Surrogate-model predictions

compound & method & work of separation [J m-2] \\
\hline
P63/mmc Ti2AlC(0001) on Pm-3m RuAl(100) & ML-predicted r²SCAN+rVV10 & 5.76 \\
TiTe2(0001) grown on Nb4O5(201) & ML-predicted r²SCAN+rVV10 & 0.96 \\
Mo2N(100) grown on LaS(100) & ML-predicted r²SCAN+rVV10 & 1.69 \\
Fm-3m TbTe(100) on Pm-3m SrMg(100) & ML-predicted r²SCAN+rVV10 & 1.03 \\
Y2BiO2(101) grown on Cu(111) & ML-predicted r²SCAN+rVV10 & 1.41 \\
NbO(100) grown on AuSn(10-10) & ML-predicted r²SCAN+rVV10 & 2.66 \\
P63mc ZnO(10-10) on Pna21 MgSiN2(010) & ML-predicted r²SCAN+rVV10 & 1.67 \\
Pm-3m ScPt(111) on Pm-3m ThTe(111) & ML-predicted r²SCAN+rVV10 & 2.83 \\